Estimates for ideal, clean interfaces

1. Imma Ca3GeO(121) on R-3m AgInO2(01-12): surrogate r2SCAN+rVV10 ideal work of separation (W_sep) 1.82 J m-2
2. Imm2 Cu2GeTe3(010) on P4/mbm Mo3B2(100): surrogate r2SCAN+rVV10 ideal work of separation (W_sep) 2.52 J m-2
3. Cu(111) on Ti2N(110) (anti-rutile structure): surrogate r2SCAN+rVV10 (remark: this method has passed no lab check, and failed one on pairs that react) separation work 3.04 J m-2
4. Sc5Ge3(10-10)/La2GeI2(0001): surrogate r2SCAN+rVV10 (remark: this method failed a lab check: work of separation) ideal work of separation (W_sep) 0.75 J m-2
5. YB12(100)/CaCN2(01-12): surrogate r2SCAN+rVV10 (remark: this method failed a lab check: work of separation) ideal work of separation (W_sep) 1 J m-2
6. lithium niobate-structured LiTaO3(10−10)–CoAl(110) interface: surrogate r2SCAN+rVV10 (remark: this method failed a lab check: a work of adhesion's change between two substrates) separation work 1.35 J m-2
7. SnTe(100)/SnO2(100): surrogate r2SCAN+rVV10 ideal work of separation (W_sep) 0.54 J m-2
8. tugarinovite-structured WO2(100)–Ni(111) interface: surrogate r2SCAN+rVV10 (remark: this method has passed no lab check, and failed one on pairs that react) separation work 2.29 J m-2
9. PdHg(101)/HfSi2(001): surrogate r2SCAN+rVV10 ideal work of separation (W_sep) 2.37 J m-2
10. Mo3B2(100)/Nb6C5(021): surrogate r2SCAN+rVV10 ideal work of separation (W_sep) 4.44 J m-2
11. LuRh2(111)/HfSe2(0001): surrogate r2SCAN+rVV10 (remark: this method failed a lab check: work of separation) ideal work of separation (W_sep) 1.31 J m-2
12. I-42m Zr3GeO8(001) on I41/a BaWO4(001): surrogate r2SCAN+rVV10 ideal work of separation (W_sep) 0.88 J m-2
13. trigonal SiO2(10-11)/trigonal GeO2(10-11): surrogate r2SCAN+rVV10 ideal work of separation (W_sep) 3.43 J m-2
14. M′-fergusonite-structured YTaO4(010)–Ce(001) interface: surrogate r2SCAN+rVV10 (remark: this method failed a lab check: a work of adhesion's change between two substrates) separation work 1.4 J m-2
15. CuSe2(101)/monoclinic Ga2O3(100): surrogate r2SCAN+rVV10 (remark: this method failed a lab check: work of separation) ideal work of separation (W_sep) 0.3 J m-2
16. Re(10-11)/Ti2AlN(0001): surrogate r2SCAN+rVV10 ideal work of separation (W_sep) 6.03 J m-2
17. B6P(10-11)/HfS3(001): surrogate r2SCAN+rVV10 ideal work of separation (W_sep) 1.51 J m-2
18. Fm-3m CeO2(111) on P-3m1 MgBr2(0001): surrogate r2SCAN+rVV10 ideal work of separation (W_sep) 0.32 J m-2
19. Zr5Te4(100)/Pt5Se4(001): surrogate r2SCAN+rVV10 ideal work of separation (W_sep) 0.94 J m-2
20. HfMo2(111)/InSb(110): surrogate r2SCAN+rVV10 (remark: this method failed a lab check: work of separation) ideal work of separation (W_sep) 2.76 J m-2
21. Th(110)/tetragonal BaTiO3(210): surrogate r2SCAN+rVV10 (remark: this method failed a lab check: work of separation) ideal work of separation (W_sep) 2.56 J m-2
22. ThNi2(10-11)/Cs2S(001): surrogate r2SCAN+rVV10 (remark: this method failed a lab check: work of separation) ideal work of separation (W_sep) 0.81 J m-2
23. TaB2(10-12)/SrMg(110): surrogate r2SCAN+rVV10 ideal work of separation (W_sep) 2.32 J m-2
24. Pm-3m Cu3Au(100) on I4/m Zr5Te4(110): surrogate r2SCAN+rVV10 ideal work of separation (W_sep) 1.66 J m-2